Machine-learning estimates, not calculations

ML-estimated r²SCAN gives diffusion of Cu-site O via Cu vacancies in copper a migration barrier of 0.77 eV. ML-predicted HSE06 predicts that interstitial F next to interstitial vanadium (V, which isn't a vacancy) in diamond cubic Si (Fd-3m) (remark: shallow levels aren't counted) has an ε(1+/2+) − Ev of 0.05 eV. surrogate HSE06 predicts that a Be interstitial next to a Fe interstitial in monoclinic hafnium dioxide (P2₁/c, No. 14) has an E_bind ((Beᵢ-Feᵢ) (q = +3) from Beᵢ (q = +2) + Feᵢ (q = +1), > 0 is attractive) of -0.32 eV. ML-predicted r²SCAN predicts that Re migration by the interstitial mechanism in HfSiO4 (I41/amd) (zircon-type, charge +3) has a migration barrier of 1.32 eV. estimated r²SCAN gives P migration by the interstitial mechanism in BeO (P63mc) (wurtzite, charge -1) a migration barrier of 1.52 eV. surrogate HSE06 gives a C interstitial next to a Na interstitial in zirconium(IV) silicate (I4₁/amd, No. 141) an E_bind ((Cᵢ-Naᵢ) (q = +1) from Cᵢ (q = 0) + Naᵢ (q = +1), > 0 is attractive) of 0.48 eV. ML-predicted r²SCAN predicts that W migration by the interstitial mechanism in InGaAs2 (P-4m2) (ordered zinc-blende, charge +2) has a migration barrier of 1.01 eV. ML-estimated r²SCAN predicts that Nᵢ diffusion in 3C-carborundum (doubly positive) has a migration barrier of 2.67 eV.